# Machine-learning estimates for possibly hypothetical materials

- SrO [Fm-3m], Ni on Sr's site: ML-r2SCAN with HSE06 band edges (remark: further charges may be stable) (+1/0) defect level above the top of the valence band 1.07 eV
- Mg3Pd4Al7 [C2/m]: ML-r²SCAN formation energy per atom -0.54 eV/atom
- diamond-structured C(111)–Rh(111) interface: ML-r2SCAN+rVV10 with HSE06 band edges n-type SBH 4.01 eV
- MgSi2Ru3 [Fm-3m]: ML-r²SCAN bulk modulus B 228 GPa